Task: estimate the ML-r2SCAN meta-GGA result for the La₂Cr₃O₁₂(001) surface (P4̄2₁m, #113) (from the bulk band edges).
Answer: valence band maximum below the vacuum level 8.68 eV

Task: estimate the ML-HSE06 hybrid DFT result for the Na₂AlF₅(100) surface (P4/mmm, #123) (from the bulk band edges).
Answer: valence band maximum below the vacuum level 8.63 eV

Q: What does ML-HSE06 hybrid DFT give for the Ti₂SnO₆(310) surface (C2/c, #15) (from the bulk band edges)?
A: The valence band maximum below the vacuum level is 8.69 eV.

Task: estimate the ML-HSE06 hybrid DFT result for the ordered In₀.₈₇₅Al₀.₁₂₅P(210) surface (F4̄3m, #216) (from the bulk band edges).
Answer: valence band maximum below the vacuum level 5.39 eV

Task: estimate the ML-r2SCAN+rVV10 result for the Sr₂InAlSe₅(010) surface (Cmc2₁, #36) (from the bulk band edges).
Answer: valence band maximum below the vacuum level 6.28 eV

Q: What does ML-r2SCAN+U give for the CsBa₂Ga₂F₁₁(103) surface (I4/mmm, #139) (from the bulk band edges)?
A: The valence band maximum below the vacuum level is 8.97 eV.

Task: estimate the ML-HSE06 hybrid DFT result for the K₂BeCl₄(101) surface (Pnma, #62) (from the bulk band edges).
Answer: valence band maximum below the vacuum level 7.78 eV

Q: What does ML-r2SCAN+U give for the (10-11) surface of Fe2(TeO3)3 (P63/m) (from the bulk band edges)?
A: The valence band maximum below the vacuum level is 6.44 eV.